Estimated by a model fitted to DFT

* monoclinic hafnium(IV) oxide (P21/c), fluorine at an interstitial site paired with sodium at an interstitial site: ML-HSE binding energy for n-type limit, EF = Ec (> 0 is attractive) 0.31 eV
* 4H-carborundum, Zr(i) diffusion, doubly positive: surrogate r²SCAN migration barrier 2.36 eV
* corundum (aluminum(III) oxide), bromine replacing oxygen paired with carbon replacing aluminum: surrogate HSE binding energy for neutral defects (> 0 is attractive) 4.81 eV
* alpha-quartz SiO2 (P3221), P on O's site next to interstitial H: surrogate HSE binding energy for P(O)′ + H(i)^{•} ⇌ (P(O)-H(i))^{×} (> 0 is attractive) 3.31 eV
* alpha-gallium mononitride, phosphorus replacing gallium paired with tin replacing gallium: ML-HSE binding energy for n-type limit, EF = Ec (> 0 is attractive) 0.45 eV
* diamond cubic elemental silicon (Fd-3m), substitutional beryllium impurity paired with a substitutional sodium impurity: surrogate HSE (remark: shallow levels aren't counted) trap level Et − Ev (-/2-) 0.99 eV